compound; symmetry; theory; second-order elastic constant C44 [GPa]
Y4Ti2InNi9Sb2; P63mc; ML-r2SCAN; 52
hexagonal InRhY; P-62m, No. 189; ML-r2SCAN; 43
monoclinic AlCoS₇Y₃; C2/m, No. 12; ML-r2SCAN; 39
rhombohedral Fe₈GaMgNi₂; R3m, No. 160; ML-r2SCAN; 67
cubic Ba₃In₄Ni₄; I-43m, No. 217; ML-r2SCAN; 28
orthorhombic CdLiO₃₀P₆Sr₁₀V; Cmcm, No. 63; ML-r2SCAN; 42
tetragonal Sn₄TcZn; I4/mcm, No. 140; ML-r2SCAN; 41
hexagonal AuFe₃GaPt₈Sc; P6₃/mmc, No. 194; ML-r2SCAN; 53